# Estimates from a network trained on simulations for materials that may not exist

formula & space group & system & theory & remark & result \\
\hline
Y$_{0.5}$Bi$_{0.5}$Sc$_{0.5}$In$_{0.5}$O$_{3}$/LaAl$_{0.5}$Sc$_{0.5}$O$_{3}$ heterostructure grown on SrTiO$_{3}$(001) & - & - & an ML model of a dielectric-dependent hybrid+SOC & this method failed a lab check & hole barrier from the first layer into the second 1.10 eV \\
RuSn & C2/m & (100) surface & ML-RPBE & - & adsorption energy of O by RPBE 0.68 eV \\
amorphous Al0.9Sc0.1O0.91N0.39 on GaSb & - & - & ML-r2SCAN with hybrid band edges & a learned potential made the glass; this method failed a lab check & electron barrier 2.02 eV \\
a-B–Al–O (26.4 at.% B, 13.6 at.% Al and 60 at.% O) & - & - & ML-r2SCAN+rVV10 & a learned potential made the glass & density 2.23 g/cm³ \\
BaTaMnN$_{3}$ & Pbca & (001) surface & ML-r2SCAN & - & surface energy 1.03 J/m² \\
Pt$_{3}$In contact on Si(110), with Li segregation & - & - & ML-r2SCAN with HSE06 band edges & this method failed a lab check & electron barrier 0.65 eV \\
BaTiO$_{3}$/NaSbO$_{3}$ heterostructure grown on NaNbO$_{3}$(001) & - & - & an ML model of a dielectric-dependent hybrid+SOC & this method failed a lab check & electron barrier from the first layer into the second -0.87 eV \\
a-GeSiTe (atomic ratio Ge:Si:Te = 26:18:56) & - & - & ML-r2SCAN+rVV10 & a learned potential made the glass & Young's modulus 23.7 GPa \\